Compound  Symmetry  Case  Theory  Remark  Result
CuAu(101)/NbC(001) (rock salt type) stack  -  -  ML-r2SCAN+rVV10  this method failed a lab check  work of interfacial separation per unit area 2.04 J m-2
monoclinic Rb₂Se₆ZnZr₂  C2/m  -  ML-HSE06  -  estimated band gap E_g 1.78 eV
SrMg4ZnIn2  R-3m  -  ML-r2SCAN  -  plasma frequency ω_p 4.43 eV
triclinic ClGdO₄W  P1  T/K = 300  ML-r2SCAN+U  -  lattice thermal conductivity κ_pure of isotopically pure material 1.54 W/mK
CsGa2Sb2  Immm  (001) surface  ML-r2SCAN+rVV10  -  work function 1.50 eV
a-Al₂O₃ with an AlSi₃ overlayer, with 7 O/nm² at the interface  -  -  ML-r2SCAN  a learned potential made the glass; this method failed a lab check  effective work function (EWF) 3.95 eV
monoclinic GeO₆W₂  P2₁/m  -  ML-r2SCAN  -  plasma frequency ω_p 1.57 eV
trigonal AlAu₄Ba₂Ca₂Ga₈  P31m  -  ML-r2SCAN  -  plasma frequency ω_p 3.79 eV
monoclinic Fr₆H₃₀Mn₅Nb₄  C2/m  (011)-oriented surface  ML-r2SCAN  -  work function 2.45 eV
amorphous Ge10Si22Te68  -  -  ML-r2SCAN+D3  a learned potential made the glass  formation energy E_f 0.04 eV atom⁻¹
interface of CdₓMg₁₋ₓS (x = 0.4375) with Cd₀.₁₂₅Mg₀.₈₇₅S₀.₉₃₇₅Se₀.₀₆₂₅ (substrate: MgSe(110))  -  -  ML-HSE06 + spin-orbit coupling  this method failed a lab check  VBO (first layer − the second layer) 0.15 eV
cubic RbF(100)/monoclinic Li₃TaO₄(001) stack  -  -  ML-r2SCAN+rVV10 with HSE06 band edges  -  VBO (film − the substrate) -1.77 eV
Si₀.₆₄Al₀.₃₆O₁.₂₃₅N₀.₃₉ glass  -  -  ML-r2SCAN  a learned potential made the glass  formation energy E_f -2.46 eV atom⁻¹
SrCd2As2  P-3m1  O on As's site, in the growth that favours it most  ML-r2SCAN with HSE06 band edges  further charges may be stable  formation energy with the Fermi level at midgap 1.73 eV
γ-Ge₄O₉Pb  -  T/K = 300  ML-r2SCAN  -  lattice thermal conductivity κ_pure of isotopically pure material 2.65 W/mK
tetragonal HoPd₂Si₂  I4/mmm  (001)-oriented surface  ML-r2SCAN  -  work function 3.06 eV
orthorhombic KN₂Nb  Pmmn  -  ML-r2SCAN+rVV10  -  shear modulus 32.2 GPa
Ga₂₅Sc₁₃Te₆₂ glass  -  -  ML-r2SCAN+D3  a learned potential made the glass  formation energy E_f -0.40 eV atom⁻¹
orthorhombic K₂S₄Zn₃  Ibam  -  ML-r2SCAN  -  estimated band gap E_g 3.25 eV
orthorhombic AuCo₂MoSi₂  Pmn2₁  -  ML-r2SCAN+rVV10  -  incompressibility 219 GPa
orthorhombic Cr₃Hf₂MnSi₈Ti₆  Ibam  -  ML-r2SCAN  -  heat of formation -0.70 eV atom⁻¹
amorphous SiO2/HfO2 with an oxide layer of 50% Ag and 50% Li, at 3.6×10¹⁴ cations/cm²  -  -  ML-r2SCAN  a learned potential made the glass; this method failed a lab check; the HfO2 is largely crystalline  shift in threshold voltage -1.018 V
fcc Pt(110) deposited on orthorhombic V₂B₃(111)  -  -  ML-r2SCAN+rVV10  this method failed a lab check  interface separation energy 4.51 J m-2
trigonal Ca₂O₃Ra  P3̄m1  -  ML-r2SCAN  -  heat of formation -2.86 eV atom⁻¹
AgNbO3/PbSnO3 on PrScO3(001)  -  -  an ML model of a dielectric-dependent hybrid + spin-orbit coupling  this method failed a lab check  CBO (second layer − the first layer) 0.62 eV
monoclinic GeO₅Tb₂  C2/c  -  ML-HSE06  -  electronic part of the relative permittivity (ε_el) 3.30
InTi3As2  I4mm  -  ML-r2SCAN+rVV10  -  incompressibility 106 GPa
orthorhombic GaGd₃O₆  Cmc2₁  O vacancy (VO), growth conditions most conducive to defect formation  ML-r2SCAN with HSE06 band edges  further charges may be stable  formation energy with the Fermi level at midgap 0.81 eV
hexagonal LaMg₈Si₂Sr₁₆Ti₂  P6/mmm  -  ML-r2SCAN, quasi-harmonic to first order  -  direction-averaged linear expansion coefficient α_L(300 K) computed with the r2SCAN functional 17.8 10⁻⁶/K
Mg₂Er contact to diamond(100)  -  -  ML-r2SCAN with HSE06 band edges  this method failed a lab check; 4f levels left out  barrier height Φ_Bn 4.35 eV
cubic InOSr₃  Pm3̄m  -  ML-r2SCAN+rVV10  -  incompressibility 43.7 GPa
interface of Hg₀.₆₈₇₅Zn₀.₁₈₇₅Cd₀.₁₂₅S₀.₀₆₂₅Te₀.₉₃₇₅ with CdTe (substrate: CdTe(001))  -  -  ML-HSE06 + spin-orbit coupling  this method failed a lab check  CBO (second layer − the first layer) 0.82 eV